# Properties predicted by machine learning for real and hypothetical materials (not first-principles results)

With ML-HSE06 + SOC, we obtain for the In0.25Ga0.75As0.1875P0.8125/ZnTe0.0625Se0.9375 interface on GaAs(001) (remark: this method failed a lab check) an electron barrier from the first layer into the second of -0.09 eV. With ML-HSE06 + SOC, we obtain for the InP0.6875As0.3125/InSb0.125As0.875 interface on InP(001) (remark: this method failed a lab check) an electron barrier from the first layer into the second of -0.31 eV. Calculations on In0.5Ga0.5As0.0625Sb0.9375/Al0.5625Ga0.4375As0.25Sb0.75 on InAs(110) with ML-HSE06 + SOC (remark: this method failed a lab check) yield an electron barrier from the first layer into the second of 0.36 eV. With ML-HSE06 + SOC, we obtain for the Al0.75In0.25As/AlP0.3125As0.6875 interface on GaAs(001) (remark: this method failed a lab check) an electron barrier from the first layer into the second of -0.22 eV. With ML-HSE06 + SOC, we obtain for the In0.1875Al0.5625Ga0.25As/Ga0.5In0.5P interface on InP(001) (remark: this method failed a lab check) an electron barrier from the first layer into the second of -0.17 eV. With ML-HSE06 + SOC, we obtain for the InP0.875As0.125/Al0.75In0.25As interface on ZnTe(110) (remark: this method failed a lab check) an electron barrier from the first layer into the second of 0.51 eV. Calculations on the Ga0.1875In0.8125P/Zn0.5625Cd0.3125Mg0.125Se0.375Te0.625 interface on InP(001) with ML-HSE06 + SOC (remark: this method failed a lab check) yield an electron barrier from the first layer into the second of 0.46 eV. With ML-HSE06 + SOC, we obtain for InAs0.625P0.375/Al0.9375Ga0.0625P on GaAs(001) (remark: this method failed a lab check) an electron barrier from the first layer into the second of 0.20 eV. Calculations on AlP0.375Sb0.625/In0.375Ga0.625As on InP(001) with ML-HSE06 + SOC (remark: this method failed a lab check) yield an electron barrier from the first layer into the second of -0.73 eV. With ML-HSE06 + SOC, we obtain for the Ga0.6875In0.3125Sb/In0.125Al0.8125Ga0.0625Sb interface on GaSb(001) (remark: this method failed a lab check) an electron barrier from the first layer into the second of 0.56 eV. With ML-HSE06 + SOC, we obtain for the Ga0.4375Al0.5625As/MgSe0.1875S0.8125 interface on Al0.75Ga0.25P(001) (remark: this method failed a lab check) an electron barrier from the first layer into the second of 0.08 eV. Calculations on Cd0.125Zn0.875O/In0.125Al0.125Ga0.75N on GaN(10−10) with ML-HSE06 + SOC (remark: this method failed a lab check) yield an electron barrier from the first layer into the second of 0.44 eV. Calculations on the ZnTe0.25Se0.75/In0.625Al0.25Ga0.125As0.5P0.5 interface on AlAs0.8125P0.1875(110) with ML-HSE06 + SOC (remark: this method failed a lab check) yield an electron barrier from the first layer into the second of -0.19 eV. With ML-HSE06 + SOC, we obtain for the In0.25Ga0.75As0.75Sb0.25/In0.0625Ga0.9375P0.3125Sb0.6875 interface on InAs(110) (remark: this method failed a lab check) an electron barrier from the first layer into the second of 0.49 eV. Calculations on the Ga0.75In0.25Sb/In0.25Al0.75As0.5625Sb0.4375 interface on In0.625Al0.375As(001) with ML-HSE06 + SOC (remark: this method failed a lab check) yield an electron barrier from the first layer into the second of 0.25 eV. Calculations on In0.4375Ga0.5625As/Al0.1875Ga0.8125As on GaP0.625Sb0.375(001) with ML-HSE06 + SOC (remark: this method failed a lab check) yield an electron barrier from the first layer into the second of 0.44 eV. Calculations on the Al0.625Ga0.375As0.6875P0.3125/Al0.8125Ga0.1875As0.4375P0.5625 interface on In0.2Ga0.8As(001) with ML-HSE06 + SOC (remark: this method failed a lab check) yield an electron barrier from the first layer into the second of -0.19 eV. With ML-HSE06 + SOC, we obtain for the Al0.75Ga0.25As0.1875P0.8125/Al0.6875Ga0.3125As0.875P0.125 interface on AlAs(110) (remark: this method failed a lab check) an electron barrier from the first layer into the second of 0.28 eV. With ML-HSE06 + SOC, we obtain for the Ga0.6875Al0.3125As/Al0.6875In0.3125As interface on In0.375Al0.625As(001) (remark: this method failed a lab check) an electron barrier from the first layer into the second of 0.26 eV. With ML-HSE06 + SOC, we obtain for In0.5Al0.5As0.875P0.125/In0.3125Al0.6875As0.875P0.125 on GaAs(001) (remark: this method failed a lab check) an electron barrier from the first layer into the second of 0.04 eV. With ML-HSE06 + SOC, we obtain for the In0.5Al0.3125Ga0.1875P/germanium interface on GaAs(001) (remark: this method failed a lab check) an electron barrier from the first layer into the second of -0.23 eV. Calculations on the In0.6875Al0.1875Ga0.125As0.6875P0.3125/In0.4375Ga0.5625As0.5625Sb0.4375 interface on InP(001) with ML-HSE06 + SOC (remark: this method failed a lab check) yield an electron barrier from the first layer into the second of 0.01 eV. Calculations on the Sn0.0625Si0.9375/Ge0.96875Si0.03125 interface on Si0.75Ge0.25(110) with ML-HSE06 + SOC (remark: this method failed a lab check) yield an electron barrier from the first layer into the second of 0.29 eV. With ML-HSE06 + SOC, we obtain for the Al0.5625Ga0.4375As0.9375Sb0.0625/GaSb0.125As0.875 interface on GaP0.25Sb0.75(001) (remark: this method failed a lab check) an electron barrier from the first layer into the second of -0.52 eV. Calculations on the In0.4375Al0.5625As0.375Sb0.625/Al0.3125In0.6875As interface on GaSb(001) with ML-HSE06 + SOC (remark: this method failed a lab check) yield an electron barrier from the first layer into the second of -0.65 eV. Calculations on the GaP0.1875As0.8125/GaSb0.5625As0.4375 interface on GaAs(110) with ML-HSE06 + SOC (remark: this method failed a lab check) yield an electron barrier from the first layer into the second of -0.01 eV. With ML-HSE06 + SOC, we obtain for GaN/Mg0.3125Zn0.6875O on ZnO(0001) (remark: this method failed a lab check) an electron barrier from the first layer into the second of 0.11 eV. Calculations on the indium arsenide/ZnTe0.625Se0.375 interface on Si0.5Ge0.5(110) with ML-HSE06 + SOC (remark: this method failed a lab check) yield an electron barrier from the first layer into the second of 0.94 eV. Calculations on the Ga0.0625In0.9375P/In0.1875Al0.8125As0.4375Sb0.5625 interface on InP(001) with ML-HSE06 + SOC (remark: this method failed a lab check) yield an electron barrier from the first layer into the second of 0.66 eV. Calculations on the Cd0.5Mg0.5Se0.375Te0.625/Mg0.5Hg0.5Se interface on GaAs(001) with ML-HSE06 + SOC (remark: this method failed a lab check) yield an electron barrier from the first layer into the second of -0.73 eV. Calculations on In0.5625Al0.4375As/GaAs0.5625Sb0.4375 on GaAs(001) with ML-HSE06 + SOC (remark: this method failed a lab check) yield an electron barrier from the first layer into the second of 0.14 eV. Calculations on the gallium arsenide/In0.25Ga0.75As0.75P0.25 interface on AlP0.6875Sb0.3125(001) with ML-HSE06 + SOC (remark: this method failed a lab check) yield an electron barrier from the first layer into the second of -0.08 eV.